Rough figures, taken from calculations and perturbed at random

Task: estimate the approximate HSE06 result for Sb_Ge with a neighbouring V_Ge in charge state -2 in Ge (diamond-cubic, unpaired electrons: 1) (remark: At the lowest form or the saddle a carrier is only weakly bound, and spreads over much of the supercell; The program warned of excitonic_instability at the lowest form or on the highest hop, so an electronic state may not be the lowest).
Answer: migration enthalpy (in all three dimensions) 0.72 eV

Task: estimate the approximate HSE06 result for a complex of N replacing an O atom and a vacancy on the O site in HfSiO4 (I41/amd).
Answer: binding energy in the neutral charge state 1.82 eV

Q: What does approximate HSE06 give for gallium at an aluminum site beside gallium replacing an aluminum atom in α-Al2O3 (remark: some electrons of Ga_Al–Ga_Al(-2) may be the host's own; some electrons of Ga_Al(-2) may be the host's own)?
A: The complex binding energy with E_F at the conduction band's bottom is -1.33 eV.

Task: estimate the approximate HSE06 result for the Ga_Zr-Ge_Zr pair in monoclinic ZrO2 (remark: the host may rearrange around Ga_Zr–Ge_Zr(+1)).
Answer: energy released by the reaction Ga_Zr(0) + Ge_Zr(+1) → Ga_Zr–Ge_Zr(+1) 0.74 eV

Task: estimate the approximate HSE06 result for interstitial Mn atoms [+3] in HfO2 (monoclinic, unpaired electrons: 4).
Answer: kinetic barrier to long-range diffusion (within the (1 0 0) plane) 2.75 eV

Q: What does approximate HSE06 give for Li replacing a Ga atom beside In at a Ga site in wurtzite GaN?
A: The -1/-2 level, VBM-referenced is 1.31 eV.

Q: What does approximate HSE06 give for a nearest-neighbor pair of a B vacancy and Mg at a B site in c-BN (remark: Mg_B–v_B(+1) can rearrange into a lower defect; the host may rearrange around Mg_B–v_B(+1); Mg_B–v_B can rearrange into a lower defect)?
A: The binding energy for Mg_B(0) + v_B(+1) → Mg_B–v_B(+1) is 1.13 eV.

Task: estimate the approximate HSE06 result for chlorine replacing carbon next to vanadium replacing silicon in 4H-SiC (P6$_{3}$mc, no. 186).
Answer: binding energy E$_{b}$ (Cl$_{C}^{2+}$ + vanadium$_{Si}^{1-}$ ⇌ (Cl$_{C}$-vanadium$_{Si}$)$^{1+}$, > 0 is attractive) 2.33 eV